| Formula | Space group | Theory | Remark | Maximum zone-center phonon frequency (no LO-TO splitting) [cm⁻¹] |
|---|---|---|---|---|
| Ba4Ti3O10 | I4/mmm | ML-r2SCAN+U | without LO-TO splitting | 649 |
| InCuO2 | P21/m | ML-r2SCAN+rVV10 | without LO-TO splitting | 681 |
| KFeHBP2O9 | P-1 | ML-r2SCAN+U | without LO-TO splitting | 3009 |
| CuCr5O8 | F-43m | ML-r2SCAN meta-GGA | without LO-TO splitting | 649 |